Formula & Space group & Method & Estimated electronic band gap [eV] \\
\hline
Ca10Ce6Hf3P20 & C2/m & ML-HSE06 & 0.3 \\
spinel CdAl2Se4 & - & ML-HSE06 & 2.4 \\